# Estimates from a network trained on simulations for real and hypothetical materials (not simulated directly)

ML-r2SCAN gives v$_{\mathrm{Hg}}$[0] in MgHgSe$_{2}$ (R3m, No. 160) (μ_Hg at the Hg-rich limit) a defect formation enthalpy ΔH$_{f}$ of 2.27 eV.

ML-r2SCAN predicts that Sc$_{13}$Al$_{6}$Se$_{18}$ (C2/m, No. 12) has an estimated VBM–CBM gap of 0.00 eV.

ML-HSE06+SOC predicts that a Ga$_{0.375}$In$_{0.625}$As/Al$_{0.75}$Ga$_{0.25}$As$_{0.5}$Sb$_{0.5}$ heterostructure, pseudomorphic on InP(001) (remark: this method failed a lab check) has a valence band discontinuity ΔE$_{v}$ (positive if higher in In$_{0.625}$Ga$_{0.375}$As) of -0.04 eV.

ML-r2SCAN+rVV10 predicts that Si$_{0.42}$Ta$_{0.38}$Nb$_{0.2}$O$_{2.29}$ glass (remark: a learned potential made the glass) has a formation energy per atom of -2.94 eV atom⁻¹.

ML-r2SCAN with HSE06 band edges predicts that Zr$_{\mathrm{Pb}}$ in Pb$_{4}$Lu$_{2}$O$_{7}$ (Iba2, No. 45) (remark: further charges may be stable) has a (+/0) defect level above the top of the valence band of 2.77 eV.

ML-r2SCAN+rVV10 on a learned potential's paths predicts that S hopping between interstitial positions in Be$_{20}$PoS$_{19}$ (I$\bar{4}$, No. 82) (path: the easiest) has a migration energy barrier of 0.54 eV.

ML-r2SCAN+rVV10 with HSE06 band edges predicts that NaF(100)/RbBr(110) has a valence band discontinuity ΔE$_{v}$ (positive if higher in NaF) of -2.12 eV.

ML-r2SCAN+rVV10 gives silicon-nitrogen-hydrogen glass (51 at.% Si, 24 at.% N and 25 at.% H, ρ = 2.341 g/cm³) (remark: a learned potential made the glass) a formation energy per atom of -0.33 eV atom⁻¹.

ML-r2SCAN predicts that GaSnTaO6 (P42nm) has a high-frequency dielectric constant ε$_{∞}$ (r2SCAN) of 4.50.

ML-r2SCAN gives Mn$_{2}$NbAlFeMo (Cm, No. 8) a shear modulus of elasticity of 89 GPa.

ML-r2SCAN predicts that the (0001) surface of ZnSbTaO$_{6}$ (P$\bar{3}$1c, No. 163) has a surface energy σ of 0.60 J m⁻².

ML-r2SCAN gives the gallium–titanium anti-site defect pair in Ti$_{2}$GaN MAX phase (charge: 0) a defect formation energy E$_{form}$ of a closely spaced antisite pair of 4.03 eV.

ML-r2SCAN predicts that the (111) surface of TiSc4Si5 (P4/mmm) has a work function Φ of 4.00 eV.

ML-r2SCAN on a learned potential's paths gives O migration by the vacancy mechanism in Sr5Nb4O15 (R3) (charge: -2, path: the easiest) a migration energy barrier of 0.83 eV.

ML-r2SCAN+rVV10 predicts that Ba$_{2}$SrCaTe$_{3}$Se (Pc, No. 7) has a m$_{e}$* of 0.42 m_0.

ML-r2SCAN gives Mg$_{4}$CrN$_{4}$ (R$\bar{3}$c, No. 167) an estimated VBM–CBM gap of 0.69 eV.

ML-HSE06+SOC predicts that Si/Si0.28125Ge0.65625Sn0.0625 on Si(110) (remark: this method failed a lab check) has a conduction band discontinuity ΔE$_{c}$ (positive if higher in Si$_{0.28125}$Ge$_{0.65625}$Sn$_{0.0625}$) of -0.04 eV.

ML-r2SCANh predicts that MgHgGe2As4 (I-4) has a total (electronic + ionic) dielectric constant of 16.4.

an ML model of a dielectric-dependent hybrid+SOC predicts that a β-AlGaO$_{3}$/β-Ga$_{1.25}$Al$_{0.75}$O$_{3}$ heterostructure, pseudomorphic on β-Al$_{0.25}$Ga$_{1.75}$O$_{3}$(010) (remark: this method failed a lab check) has a conduction band discontinuity ΔE$_{c}$ (positive if higher in β-Al$_{0.75}$Ga$_{1.25}$O$_{3}$) of -0.32 eV.

ML-HSE06 predicts that KNa$_{3}$WO$_{5}$ (C2/m, No. 12) has an estimated VBM–CBM gap of 5.33 eV.

ML-r2SCAN gives CuPtF6 (R-3) (at 300 K) a monoisotopic lattice thermal conductivity of 5.0 W/m-K.

ML-r2SCAN+rVV10 gives the (010) surface of Zn$_{4}$Cd$_{6}$Se$_{5}$S$_{5}$ (Cm, No. 8) a valence band maximum below the vacuum level of 6.11 eV.

ML-r2SCAN+rVV10 with HSE06 band edges gives interstitial H in Ca2BiF (P21/c) (remark: further charges may be stable) a (+/0) defect level above the top of the valence band of 0.39 eV.

ML-r2SCAN predicts that the (100) surface of LaReRuB$_{2}$ (F222, No. 22) has a work function Φ of 3.62 eV.